Surrogate-model predictions

Fm-3m SnTe(111) on Cmc21 Ag5SbS4(010) was studied in ML-estimated r2SCAN+rVV10, where its ideal work of separation equals 0.44 J m-2.
Within ML-estimated r2SCAN+rVV10, CoPt(001) (P4/mmm) deposited on Sr4P2O(001) (I4/mmm) (remark: this method failed a lab check: work of separation) is found to have an ideal work of separation of 1.95 J m-2.
Within ML-estimated r2SCAN+rVV10, PtSi(101) (Pnma) deposited on Al(100) (Fm-3m) is found to have an ideal work of separation of 2.62 J m-2.
ScRh3(111) (Pm-3m) deposited on Bi2Te2Se(0001) (R-3m) was studied in ML-estimated r2SCAN+rVV10 (remark: this method failed a lab check: work of separation), where its ideal work of separation equals 1.65 J m-2.
Within ML-estimated r2SCAN+rVV10, Na(100) (Im-3m) deposited on Li3TaO4(001) (C2/c) (remark: this method failed a lab check: work of separation) is found to have an ideal work of separation of 0.55 J m-2.
Within ML-estimated r2SCAN+rVV10, Fdd2 Au2O3(010) on P21/c TaON(111) is found to have an ideal work of separation of 1.89 J m-2.
SiC2N4(111) (Pn-3m) deposited on PbBr2(001) (Pnma) was studied in ML-estimated r2SCAN+rVV10, where its ideal work of separation equals 0.7 J m-2.
Within ML-estimated r2SCAN+rVV10, NdMg2(110) (Fd-3m) deposited on CsAu(110) (Pm-3m) (remark: this method failed a lab check: work of separation) is found to have an ideal work of separation of 1.08 J m-2.
Within ML-estimated r2SCAN+rVV10, I41/a ZrGeO4(112) on I41/amd TbVO4(100) is found to have an ideal work of separation of 1.71 J m-2.
BaZrN2(001) (P4/nmm) deposited on SrHfO3(010) (Pnma) was studied in ML-estimated r2SCAN+rVV10, where its ideal work of separation equals 2.72 J m-2.
Within ML-estimated r2SCAN+rVV10, Im-3m K(110) on P21/c Pd7Se2(001) is found to have an ideal work of separation of 1.46 J m-2.
Within ML-estimated r2SCAN+rVV10, MgPdF6(0001) (R-3) deposited on SiO2(101) (P4_12_12) is found to have an ideal work of separation of 1.45 J m-2.
Within ML-estimated r2SCAN+rVV10, VB2(10-11) (P6/mmm) deposited on TaSi2(0001) (P6_422) is found to have an ideal work of separation of 3.67 J m-2.
I4/mmm WSi2(101) on Pm-3m MgAg(110) was studied in ML-estimated r2SCAN+rVV10, where its ideal work of separation equals 2.28 J m-2.
the NiAl(110)/PdCoO2(01−12) interface was studied in ML-estimated r2SCAN+rVV10 (remark: this method has passed no lab check, and failed one on pairs that react), where its ideal work of separation equals 2.38 J m-2.
Ga(010) on NiGe(011) (MnP structure) was studied in ML-estimated r2SCAN+rVV10 (remark: this method has passed no lab check, and failed one on pairs that react), where its ideal work of separation equals 2.03 J m-2.
NbB(111) (Cmcm) deposited on Ba3V2O8(01-15) (R-3m) was studied in ML-estimated r2SCAN+rVV10 (remark: this method failed a lab check: work of separation), where its ideal work of separation equals 1.41 J m-2.
Hf3Si2(110) (P4/mbm) deposited on Nb3B4(101) (Immm) was studied in ML-estimated r2SCAN+rVV10, where its ideal work of separation equals 4.73 J m-2.
Within ML-estimated r2SCAN+rVV10, Imma Ca3GeO(121) on R-3c AlF3(10-14) is found to have an ideal work of separation of 1.08 J m-2.
Within ML-estimated r2SCAN+rVV10, Pt(100) (Fm-3m) deposited on CaAg(001) (Cmcm) is found to have an ideal work of separation of 3.72 J m-2.
YRh2(111) (Fd-3m) deposited on MoSe2(0001) (P6_3/mmc) was studied in ML-estimated r2SCAN+rVV10 (remark: this method failed a lab check: work of separation), where its ideal work of separation equals 1.56 J m-2.
CuAu(101) (P4/mmm) deposited on TaC(100) (Fm-3m) was studied in ML-estimated r2SCAN+rVV10, where its ideal work of separation equals 2.11 J m-2.
Zr2InN(0001) (P6_3/mmc) deposited on PtSe2(0001) (P-3m1) was studied in ML-estimated r2SCAN+rVV10, where its ideal work of separation equals 2.47 J m-2.
NaBr(110) (Fm-3m) deposited on LaCuOS(102) (P4/nmm) was studied in ML-estimated r2SCAN+rVV10, where its ideal work of separation equals 0.63 J m-2.
Within ML-estimated r2SCAN+rVV10, Pm-3m VIr3(100) on I4/mmm In(101) is found to have an ideal work of separation of 3.59 J m-2.
the Pb(111)/CaO(110) interface was studied in ML-estimated r2SCAN+rVV10 (remark: this method failed a lab check: a work of adhesion's change between two substrates), where its ideal work of separation equals 0.92 J m-2.
Ru(10-10) (P6_3/mmc) deposited on W2C(101) (Pbcn) was studied in ML-estimated r2SCAN+rVV10, where its ideal work of separation equals 5.17 J m-2.
Within ML-estimated r2SCAN+rVV10, Fm-3m PaAs(100) on I4/mmm In(101) is found to have an ideal work of separation of 1.11 J m-2.
Within ML-estimated r2SCAN+rVV10, Fm-3m Ag(100) on P-3m1 CaZn2As2(10-11) (remark: this method failed a lab check: work of separation) is found to have an ideal work of separation of 1.02 J m-2.
Within ML-estimated r2SCAN+rVV10, LaRh2(100) (Fd-3m) deposited on ZrMo2(100) (Fd-3m) is found to have an ideal work of separation of 5.06 J m-2.
Within ML-estimated r2SCAN+rVV10, Ni3N(0001) (P6_322) deposited on FePt(001) (P4/mmm) is found to have an ideal work of separation of 4.65 J m-2.
Au(001) on YOF(0001) (rhombohedral oxyfluoride structure) was studied in ML-estimated r2SCAN+rVV10 (remark: this method failed a lab check: a work of adhesion's change between two substrates), where its ideal work of separation equals 0.47 J m-2.